{"compound": "Bi2O6S", "space_group": "#15", "system": "bismuth-site cobalt (Co(Bi))", "method": "an ML model of the study of a defect (r2SCAN, against HSE06's band edges)", "remark": "further charges may be stable", "mid-gap defect formation energy in the most favourable chemical-potential limit [eV]": 1.3}
{"compound": "TaMn4Au", "space_group": "F-43m", "method": "ML-r2SCAN meta-GGA", "bulk modulus [GPa]": 109}
{"compound": "LaGa0.5Lu0.5O3/KTa0.75Nb0.25O3 heterojunction, (001) orientation, at the in-plane lattice constant of BaTiO3", "method": "an ML model of a dielectric-dependent hybrid + SOC", "remark": "this method failed a lab check", "band offset VBM(LaGa0.5Lu0.5O3) − VBM(KTa0.75Nb0.25O3) [eV]": 0.2}
{"compound": "Nd2Te3", "space_group": "C2/m", "method": "ML-r2SCAN+rVV10", "effective mass of holes [mₑ]": 0.5}
{"compound": "BeCu6Eu6Si5(2-1-12) slab", "space_group": "#157", "method": "ML-r2SCAN meta-GGA", "surface formation energy [J/m²]": 1.0}
{"compound": "NiP contact on Si(100), with P segregation", "method": "ML-r2SCAN with HSE06 band edges", "remark": "this method failed a lab check", "Schottky barrier height for electrons [eV]": 0.4}
{"compound": "GeTe2", "space_group": "#139", "method": "ML-r2SCAN+rVV10", "estimated VBM–CBM gap [eV]": 0.0}
{"compound": "AlCu2Te(010) slab", "space_group": "#63", "method": "ML-r2SCAN+rVV10", "work function Φ [eV]": 4.5}
{"compound": "Sc2Rb2Sb2S", "space_group": "#139", "method": "ML-r2SCAN+rVV10", "modulus of rigidity (G) [GPa]": 19}
{"compound": "Bi2Sr3Se6", "space_group": "#166", "system": "bismuth–strontium anti-site defect pair, charge: 0", "method": "ML-r2SCAN+rVV10", "formation energy of a pair of neighbouring anti-site defects [eV]": 0.4}
{"compound": "Ge0.875Sn0.125/In0.75Al0.25As0.0625P0.9375 on GaP(110)", "method": "ML-HSE06 + SOC", "remark": "this method failed a lab check", "band offset CBM(In0.75Al0.25As0.0625P0.9375) − CBM(Ge0.875Sn0.125) [eV]": 0.3}
{"compound": "Ni", "space_group": "P63/mmc", "system": "dilute W solute", "method": "ML-r2SCAN meta-GGA", "solution enthalpy referenced to the pure solute element [eV]": -0.1}
{"compound": "Mg solute in Ti at 800 K", "method": "ML-r2SCAN meta-GGA", "grain-boundary segregation free energy ΔG_seg [eV]": -0.2}
{"compound": "amorphous Zr71Mo29 oxide", "method": "ML-r2SCAN with HSE06's shift", "remark": "a learned potential made the glass; this method failed a lab check", "estimated Tauc gap [eV]": 4.0}
{"compound": "Y2CuSnSe6", "space_group": "Pnma", "method": "ML-r2SCAN meta-GGA", "formation energy from the elements [eV per atom]": -1.2}
{"compound": "Mg2Si(110)/SiGe(110)", "method": "ML-r2SCAN+rVV10", "remark": "this method failed a lab check", "work of separation W_sep [J/m²]": 1.9}
{"compound": "AuCoV6", "space_group": "#200", "method": "ML-r2SCAN meta-GGA", "plasma frequency ωp [eV]": 2.4}
{"compound": "bilayer Ta2AgS4", "method": "ML-r2SCAN+rVV10", "remark": "this method failed a lab check", "ideal work of separation [J/m²]": 0.40}
{"compound": "Al4CO4(131) slab", "space_group": "#36", "method": "ML-r2SCAN meta-GGA", "surface formation energy [J/m²]": 1.9}
{"compound": "MgCs2Si4Te8", "space_group": "#121", "system": "neutral vacancy on the tellurium sublattice (V(Te)), Te-rich", "method": "ML-r2SCAN+rVV10", "E_f [eV]": 1.5}
{"compound": "La2OSeF2", "space_group": "#176", "method": "ML-r2SCAN meta-GGA", "estimated VBM–CBM gap [eV]": 3.2}
{"compound": "Al7CuCa2", "space_group": "#115", "method": "ML-r2SCAN meta-GGA", "plasma frequency ωp [eV]": 4.2}
{"compound": "Hf2N2S", "space_group": "#164", "system": "nitrogen-site oxygen (O(N))", "method": "ML-r2SCAN with HSE06 band edges", "remark": "further charges may be stable", "charge-state transition level (+1/0) referenced to the VBM [eV]": 1.7}
{"compound": "Zr3Sb", "space_group": "Pnma", "system": "(201) surface", "method": "ML-r2SCAN meta-GGA", "work function Φ [eV]": 3.7}
{"compound": "BiLaSr5P6O24", "space_group": "#2", "method": "ML-HSE06 hybrid DFT", "estimated VBM–CBM gap [eV]": 5.5}
{"compound": "RbUO2(AsO4)", "space_group": "C2/c", "system": "As on U's site", "method": "ML-r2SCAN with HSE06 band edges", "remark": "further charges may be stable", "charge-state transition level (0/-1) referenced to the VBM [eV]": 2.0}
{"compound": "Sn3InVGe3Te8", "space_group": "#225", "method": "ML-r2SCAN+rVV10", "estimated VBM–CBM gap [eV]": 0.0}
{"compound": "LaFe4Si2", "space_group": "P42/mmc", "method": "ML-r2SCAN meta-GGA", "room-temperature resistivity [μΩ cm]": 49}
{"compound": "Ni2Ge", "space_group": "#62", "system": "germanium–nickel anti-site defect pair, charge: 0", "method": "ML-r2SCAN meta-GGA", "formation energy of a pair of neighbouring anti-site defects [eV]": 2.2}
{"compound": "YSi2", "space_group": "#191", "system": "silicon vacancy migration, path: the easiest", "method": "ML-r2SCAN on a learned potential's paths", "migration barrier [eV]": 0.3}
{"compound": "AlP/Si0.8125Ge0.1875 heterojunction, (001) orientation, at the in-plane lattice constant of Si", "method": "ML-HSE06 + SOC", "remark": "this method failed a lab check", "band offset CBM(Si0.8125Ge0.1875) − CBM(AlP) [eV]": 0.1}
{"compound": "Cd2HgSeS2", "space_group": "#36", "system": "vacancy on the sulfur sublattice (V(S)), in the growth limit that most favours this defect", "method": "ML-r2SCAN+rVV10 with HSE06 band edges", "remark": "further charges may be stable", "defect formation energy at mid-gap [eV]": 1.3}